# A fitted model's guesses for known or invented materials (not calculations)

Calculations on amorphous Hf0.9B0.1O1.95 on monolayer WS2 with ML-r2SCAN with hybrid band edges (remark: a learned potential made the glass; this method failed a lab check) yield an electron barrier height of 1.92 eV.

Calculations on the interface between a-Ca2Y2S5 and 4H-SiC with ML-r2SCAN with hybrid band edges (remark: a learned potential made the glass; this method failed a lab check) yield an electron barrier height of -0.18 eV.

With ML-r2SCAN with hybrid band edges, we obtain for the interface between a-La0.5Sm0.5O1.09N0.27 and Si (remark: a learned potential made the glass; this method failed a lab check; 4f levels left out) an electron barrier height of 1.05 eV.

With ML-r2SCAN with hybrid band edges, we obtain for amorphous Hf0.9La0.1O1.95 on GaN (remark: a learned potential made the glass; this method failed a lab check) an electron barrier height of 1.88 eV.

With ML-r2SCAN with hybrid band edges, we obtain for the interface between a-Ti0.9Nb0.1O1.25N0.53 and 4H-SiC (remark: a learned potential made the glass; this method failed a lab check) an electron barrier height of -0.85 eV.

Calculations on the interface between a-Ba0.7Sr0.3O and InSb with ML-r2SCAN with hybrid band edges (remark: a learned potential made the glass; this method failed a lab check) yield an electron barrier height of 2.16 eV.

With ML-r2SCAN with hybrid band edges, we obtain for the interface between a-GaO1.29N0.14 and 4H-SiC (remark: a learned potential made the glass; this method failed a lab check) an electron barrier height of -1.13 eV.

With ML-r2SCAN with hybrid band edges, we obtain for amorphous Lu0.7Zr0.3O1.65 on GaSb (remark: a learned potential made the glass; this method failed a lab check) an electron barrier height of 2.27 eV.

With ML-r2SCAN with hybrid band edges, we obtain for amorphous Ca0.9Ti0.1O1.1 on GaN (remark: a learned potential made the glass; this method failed a lab check) an electron barrier height of 1.29 eV.

With ML-r2SCAN with hybrid band edges, we obtain for the interface between a-Sr0.9Ga0.1O1.05 and GaN (remark: a learned potential made the glass; this method failed a lab check) an electron barrier height of 1.10 eV.

Calculations on the interface between a-Ca0.9Sc0.1O1.05 and Ga2AsSb with ML-r2SCAN with hybrid band edges (remark: a learned potential made the glass; this method failed a lab check) yield an electron barrier height of 1.94 eV.

Calculations on amorphous Al0.8Sc0.2O1.5 on GaSb with ML-r2SCAN with hybrid band edges (remark: a learned potential made the glass; this method failed a lab check) yield an electron barrier height of 2.49 eV.

Calculations on amorphous DyInO3 on 4H-SiC with ML-r2SCAN with hybrid band edges (remark: a learned potential made the glass; this method failed a lab check; 4f levels left out) yield an electron barrier height of -1.44 eV.

Calculations on the interface between a-Nd0.6B0.4O1.09N0.27 and monolayer MoS2 with ML-r2SCAN with hybrid band edges (remark: a learned potential made the glass; this method failed a lab check; 4f levels left out) yield an electron barrier height of 3.20 eV.

With ML-r2SCAN with hybrid band edges, we obtain for amorphous Mg0.9Si0.1O1.1 on GaN (remark: a learned potential made the glass; this method failed a lab check) an electron barrier height of 1.38 eV.

With ML-r2SCAN with hybrid band edges, we obtain for amorphous Zr0.8Si0.2S2 on 4H-SiC (remark: a learned potential made the glass; this method failed a lab check) an electron barrier height of 0.31 eV.

Calculations on the interface between a-Be0.6Ta0.4O1.6 and monolayer MoS2 with ML-r2SCAN with hybrid band edges (remark: a learned potential made the glass; this method failed a lab check) yield an electron barrier height of 1.90 eV.

With ML-r2SCAN with hybrid band edges, we obtain for the interface between a-Zr0.6Zn0.4O1.6 and Si (remark: a learned potential made the glass; this method failed a lab check) an electron barrier height of 1.02 eV.

Calculations on the interface between a-Ta0.8Ti0.2O2.06N0.23 and monolayer WSe2 with ML-r2SCAN with hybrid band edges (remark: a learned potential made the glass; this method failed a lab check) yield an electron barrier height of 0.02 eV.

With ML-r2SCAN with hybrid band edges, we obtain for the interface between a-Zr0.7Nb0.3O1.31Hf0.56 and 4H-SiC (remark: a learned potential made the glass; this method failed a lab check) an electron barrier height of -0.10 eV.

With ML-r2SCAN with hybrid band edges, we obtain for the interface between a-Ta0.7Sr0.3O2.05 and 4H-SiC (remark: a learned potential made the glass; this method failed a lab check) an electron barrier height of 0.33 eV.

Calculations on the interface between a-La0.7Sn0.3O1.2Ta0.3 and GaN with ML-r2SCAN with hybrid band edges (remark: a learned potential made the glass; this method failed a lab check) yield an electron barrier height of 1.05 eV.

Calculations on amorphous La0.9Be0.1O1.45 on GaN with ML-r2SCAN with hybrid band edges (remark: a learned potential made the glass; this method failed a lab check) yield an electron barrier height of 1.75 eV.

With ML-r2SCAN with hybrid band edges, we obtain for the interface between a-Ti0.6Zn0.4O1.6 and 4H-SiC (remark: a learned potential made the glass; this method failed a lab check) an electron barrier height of -0.18 eV.

With ML-r2SCAN with hybrid band edges, we obtain for amorphous P0.6Hf0.4O2.3 on 4H-SiC (remark: a learned potential made the glass; this method failed a lab check) an electron barrier height of 3.02 eV.

With ML-r2SCAN with hybrid band edges, we obtain for amorphous HfB2 on GaN (remark: a learned potential made the glass; this method failed a lab check) an electron barrier height of 0.94 eV.

Calculations on the interface between a-As0.8Al0.2O2.3 and GaN with ML-r2SCAN with hybrid band edges (remark: a learned potential made the glass; this method failed a lab check) yield an electron barrier height of 1.68 eV.

With ML-r2SCAN with hybrid band edges, we obtain for the interface between a-CaZrO3 and InP (remark: a learned potential made the glass; this method failed a lab check) an electron barrier height of 2.50 eV.

Calculations on the interface between a-Nb0.9Sm0.1O1.75N0.44 and Si with ML-r2SCAN with hybrid band edges (remark: a learned potential made the glass; this method failed a lab check; 4f levels left out) yield an electron barrier height of -0.02 eV.

With ML-r2SCAN with hybrid band edges, we obtain for the interface between a-Zn0.6Zr0.4O1.4 and Si (remark: a learned potential made the glass; this method failed a lab check) an electron barrier height of 0.46 eV.

Calculations on the interface between a-Sr0.6B0.4O0.73N0.31 and GaN with ML-r2SCAN with hybrid band edges (remark: a learned potential made the glass; this method failed a lab check) yield an electron barrier height of 1.46 eV.

Calculations on the interface between a-Hf0.7Ti0.3O2 and InAlAs2 with ML-r2SCAN with hybrid band edges (remark: a learned potential made the glass; this method failed a lab check) yield an electron barrier height of 1.16 eV.